Estimates, from a fitted model

For each compound: ML-estimated longitudinal sound speed [m/s]; ML-estimated total thermal conductivity [W/m·K]; ML-estimated melting point [K]
BaTbFeNi4 3886 9.4 1176
Sm2Be3Tl2Zn2 4101 16.1 1299
Mg2Ge0.312Si0.078Sn0.6Bi0.01 5296 3.05 1147